Properties predicted by machine learning for possibly hypothetical materials (not calculations):

the Si0.8Sc0.2O1.63N0.18/InGaAs2 insulator-semiconductor interface was studied in ML-r2SCAN with hybrid band edges (remark: a learned potential made the glass; this method failed a lab check), where its conduction band offset (barrier for electrons) equals 4.13 eV.